Estimates, from a fitted model

Columns: ML-estimated Debye temperature [K]; ML-estimated polycrystalline shear modulus [GPa]
GeLaOSV: 304, 53
LaPt1.23Si0.77 (P6/mmm): 207, 30
CaCu2As2: 281, 31
Al2Cu3Si6O18: 552, 47
Ce1.6Pr0.4Rh3.5S2: 252, 45
YSi20Cr2: 590, 78
Pd2AlTi: 256, 37
Hg2SiO4 (Fddd): 228, 26